Estimates for ideal, clean interfaces

FeNi3(111)/SrMg2Sb2(10-11) interface by surrogate r²SCAN+rVV10 (remark: this method failed a lab check: work of separation) => interface separation energy 1.67 J m-2
Ta2Ni(101)/MgAg(111) interface by surrogate r²SCAN+rVV10 => interface separation energy 3.32 J m-2
Bi3Se4(0001)/body-centered cubic W(110) interface by surrogate r²SCAN+rVV10 => interface separation energy 2.21 J m-2
cubic PbTiO3(100)/Cs2S3(010) interface by surrogate r²SCAN+rVV10 => interface separation energy 0.66 J m-2
body-centered cubic W(110)/Fe2O3(01-12) interface by surrogate r²SCAN+rVV10 (remark: this method failed a lab check: work of separation) => interface separation energy 2.59 J m-2
VN(100)/ScSe(100) interface by surrogate r²SCAN+rVV10 => interface separation energy 1.18 J m-2
Fm-3m BaO(100) on Pnnm FeP2(010) by surrogate r²SCAN+rVV10 => interface separation energy 0.51 J m-2
NiS(11-20)/InGaP2(100) [zincblende (110)] interface by surrogate r²SCAN+rVV10 (remark: this method failed a lab check: work of separation) => interface separation energy 0.88 J m-2
Fm-3m Pd(100) on P63/mmc Nb2GaC(10-10) by surrogate r²SCAN+rVV10 => interface separation energy 3.31 J m-2
Tl(0001) on WO2(111) (tugarinovite structure) by surrogate r²SCAN+rVV10 (remark: this method has passed no lab check, and failed one on pairs that react) => work of interfacial separation per unit area 0.75 J m-2
Cu2HgGeS4(103)/Na2Se(111) interface by surrogate r²SCAN+rVV10 => interface separation energy 0.41 J m-2
RuB2(001)/YPt3(100) interface by surrogate r²SCAN+rVV10 => interface separation energy 4.64 J m-2
GaP(111)B/SnSe2(0001) interface by surrogate r²SCAN+rVV10 => interface separation energy 0.46 J m-2
NiAl(110)/ZrW2(110) interface by surrogate r²SCAN+rVV10 => interface separation energy 3.89 J m-2
monoclinic Al2O3(100)/RbAu(100) interface by surrogate r²SCAN+rVV10 => interface separation energy 0.44 J m-2
NiMnSb(100)/TlErS2(0001) interface by surrogate r²SCAN+rVV10 (remark: this method failed a lab check: work of separation) => interface separation energy 0.95 J m-2